Learned estimates of DFT results for real and hypothetical materials (not first-principles results).

With ML-r²SCAN+rVV10, we obtain for TiS2/monolayer SnO a work per unit area to rigidly separate the interface of 0.25 J/m2.
With ML-r²SCAN+rVV10, we obtain for Y (0001)/monolayer Bi2Te3 a work per unit area to rigidly separate the interface of 3.52 J/m2.
With ML-r²SCAN+rVV10, we obtain for CoSi2 (110)/monolayer InSe a work per unit area to rigidly separate the interface of 0.61 J/m2.
With ML-r²SCAN+rVV10, we obtain for In (001)/monolayer PtTe2 a work per unit area to rigidly separate the interface of 0.52 J/m2.
With ML-r²SCAN+rVV10, we obtain for ZrSiS/monolayer arsenene a work per unit area to rigidly separate the interface of 0.27 J/m2.
With ML-r²SCAN+rVV10, we obtain for monolayer MoSSe (S side down) on Fe(110) a work per unit area to rigidly separate the interface of 1.65 J/m2.
With ML-r²SCAN+rVV10, we obtain for monolayer MoS2 on RuAl(110) a work per unit area to rigidly separate the interface of 1.64 J/m2.
With ML-r²SCAN+rVV10, we obtain for In (001)/monolayer WSe2 a work per unit area to rigidly separate the interface of 0.37 J/m2.
With ML-r²SCAN+rVV10, we obtain for In (001)/monolayer ZrNCl a work per unit area to rigidly separate the interface of 0.29 J/m2.
Calculations on VN (100)/monolayer ZrS3 with ML-r²SCAN+rVV10 yield a work per unit area to rigidly separate the interface of 0.71 J/m2.
Calculations on NiSi2 (111)/monolayer h-BN with ML-r²SCAN+rVV10 yield a work per unit area to rigidly separate the interface of 0.28 J/m2.
With ML-r²SCAN+rVV10, we obtain for TaS2/monolayer SnSe2 a work per unit area to rigidly separate the interface of 0.25 J/m2.
With ML-r²SCAN+rVV10, we obtain for Sn (100)/monolayer BiOCl a work per unit area to rigidly separate the interface of 0.27 J/m2.
With ML-r²SCAN+rVV10, we obtain for ZrSiS/monolayer WS2 a work per unit area to rigidly separate the interface of 0.30 J/m2.
With ML-r²SCAN+rVV10, we obtain for Pd (100)/monolayer MoTe2 a work per unit area to rigidly separate the interface of 1.71 J/m2.
Calculations on Zr (10-10)/monolayer SnS2 with ML-r²SCAN+rVV10 yield a work per unit area to rigidly separate the interface of 8.98 J/m2.
Calculations on Zn (10-10)/monolayer PtS2 with ML-r²SCAN+rVV10 yield a work per unit area to rigidly separate the interface of 0.51 J/m2.
With ML-r²SCAN+rVV10, we obtain for PdTe2/monolayer HfSe2 a work per unit area to rigidly separate the interface of 0.26 J/m2.
With ML-r²SCAN+rVV10, we obtain for Ca2N/monolayer arsenene a work per unit area to rigidly separate the interface of 1.72 J/m2.
Calculations on Td-MoTe2/monolayer α-In2Se3 (tetrahedral In down) with ML-r²SCAN+rVV10 yield a work per unit area to rigidly separate the interface of 0.24 J/m2.
Calculations on monolayer HfSe2 on Pt(100) with ML-r²SCAN+rVV10 yield a work per unit area to rigidly separate the interface of 1.46 J/m2.
With ML-r²SCAN+rVV10, we obtain for VSe2/monolayer ZrSe2 a work per unit area to rigidly separate the interface of 0.27 J/m2.
With ML-r²SCAN+rVV10, we obtain for In (001)/monolayer ZrS2 a work per unit area to rigidly separate the interface of 0.53 J/m2.
Calculations on monolayer MoSi2N4 on PdTe2 with ML-r²SCAN+rVV10 yield a work per unit area to rigidly separate the interface of 0.27 J/m2.
Calculations on RhTe2/monolayer ZrSe2 with ML-r²SCAN+rVV10 yield a work per unit area to rigidly separate the interface of 0.30 J/m2.
With ML-r²SCAN+rVV10, we obtain for In (001)/monolayer GaTe a work per unit area to rigidly separate the interface of 0.31 J/m2.
With ML-r²SCAN+rVV10, we obtain for CoSi2 (110)/monolayer HfS2 a work per unit area to rigidly separate the interface of 0.53 J/m2.
With ML-r²SCAN+rVV10, we obtain for monolayer MoSe2 on TaS2 a work per unit area to rigidly separate the interface of 0.35 J/m2.
Calculations on Ti (10-11)/monolayer MoSSe (Se side down) with ML-r²SCAN+rVV10 yield a work per unit area to rigidly separate the interface of 2.58 J/m2.
Calculations on VS2/monolayer ZrS3 with ML-r²SCAN+rVV10 yield a work per unit area to rigidly separate the interface of 0.29 J/m2.
Calculations on Al (100)/monolayer BiOBr with ML-r²SCAN+rVV10 yield a work per unit area to rigidly separate the interface of 0.26 J/m2.
Calculations on RhTe2/monolayer MoSSe (Se side down) with ML-r²SCAN+rVV10 yield a work per unit area to rigidly separate the interface of 0.32 J/m2.